# Neural-network predictions for known or invented materials (not calculations)

- FrYNiW2Se2O14 (P-3): ML-HSE06 estimated band gap 4.12 eV
- Cu2B2SeS3 (C2, #5), Mg replacing Cu, in the growth that favours it most: ML-r2SCAN with HSE06 band edges (remark: further charges may be stable) ΔH_f (E_F = E_VBM + E_g/2) 1.80 eV
- GeP3 (R-3m): ML-r2SCAN (remark: without LO-TO splitting) ω_max(Γ) 421 1/cm
- Im-3m Nb(100) on I4/mmm RbAgO(101): ML-r2SCAN+rVV10 with HSE06 band edges (remark: this method failed a lab check) n-type Schottky barrier height 0.53 eV